CoIr3La3 (C2/m) by ML-DFT-r2SCAN => lowest plasmon excitation energy 12 eV
Zr3Sc3Zn3SiIr2 (P4/mmm) by ML-DFT-r2SCAN => lowest plasmon excitation energy 15 eV
Pd3WLi4 (Pm) by ML-DFT-r2SCAN => lowest plasmon excitation energy 10 eV
AlGa3Ru4Sr2 (P-4m2) by ML-DFT-r2SCAN => lowest plasmon excitation energy 13 eV
SnAl5Ca4Ba (P-6m2) by ML-DFT-r2SCAN => lowest plasmon excitation energy 12 eV
HfNbFe4 (P63mc) by ML-DFT-r2SCAN => lowest plasmon excitation energy 13 eV
Nb3SbGa2P (Fd-3m) by ML-DFT-r2SCAN => lowest plasmon excitation energy 19 eV
SnCu2Sr (R-3m) by ML-DFT-r2SCAN => lowest plasmon excitation energy 11 eV
NiCo3Ti2LaSr2 (Imma) by ML-DFT-r2SCAN => lowest plasmon excitation energy 11 eV
Ga5In6 (Immm) by ML-DFT-r2SCAN => lowest plasmon excitation energy 12 eV
Hf2InC (P63/mmc) by ML-DFT-r2SCAN => lowest plasmon excitation energy 16 eV
Rh7Hf6Si16 (Fm-3m) by ML-DFT-r2SCAN => lowest plasmon excitation energy 21 eV
ZnNaCs2F6 (Fm-3m) by ML-DFT-r2SCAN => lowest plasmon excitation energy 1 eV
ZrH2 (I4/mmm) by ML-DFT-r2SCAN => lowest plasmon excitation energy 13 eV
Al2MoV5 (I4/mmm) by ML-DFT-r2SCAN => lowest plasmon excitation energy 20 eV
Ni16ReZn4Hf (P4/mmm) by ML-DFT-r2SCAN => lowest plasmon excitation energy 14 eV
NiCu6GaMg8 (P2_1/m) by ML-DFT-r2SCAN => lowest plasmon excitation energy 12 eV
Ga2In8Mn5Y6 (C2/m) by ML-DFT-r2SCAN => lowest plasmon excitation energy 13 eV
Al2Rh3Nb (P4/mmm) by ML-DFT-r2SCAN => lowest plasmon excitation energy 20 eV
IrNiYNb (Amm2) by ML-DFT-r2SCAN => lowest plasmon excitation energy 14 eV
Sn3CuLa2 (Fmmm) by ML-DFT-r2SCAN => lowest plasmon excitation energy 13 eV
Sn3ZnSr (I4mm) by ML-DFT-r2SCAN => lowest plasmon excitation energy 12 eV
CoIrZnGe (F-43m) by ML-DFT-r2SCAN => lowest plasmon excitation energy 20 eV
HfPtNi (P-62m) by ML-DFT-r2SCAN => lowest plasmon excitation energy 13 eV
BaSrGeAu3 (I4/mmm) by ML-DFT-r2SCAN => lowest plasmon excitation energy 10 eV
Ba6Li10Cu3Ir3N8 (Pmmm) by ML-DFT-r2SCAN => lowest plasmon excitation energy 9 eV
Y6AsSe5 (Fmm2) by ML-DFT-r2SCAN => lowest plasmon excitation energy 3 eV
Al5NbZr6 (Cmmm) by ML-DFT-r2SCAN => lowest plasmon excitation energy 17 eV
AlIn3Au12 (P4/mmm) by ML-DFT-r2SCAN => lowest plasmon excitation energy 13 eV
InV4C2As (P-6m2) by ML-DFT-r2SCAN => lowest plasmon excitation energy 18 eV
Sr2Y2Mg3Si11 (Amm2) by ML-DFT-r2SCAN => lowest plasmon excitation energy 15 eV
Rh3Hf4 (I4/mmm) by ML-DFT-r2SCAN => lowest plasmon excitation energy 13 eV